{"compound": "SiH15C14", "space_group": "Pmn2_1, orthorhombic", "method": "ML-HSE06", "predicted energy band gap [eV]": 3.20}
{"compound": "Cu4 P4 Zr3", "space_group": "Pm, monoclinic", "method": "ML-HSE06", "predicted energy band gap [eV]": 0.00}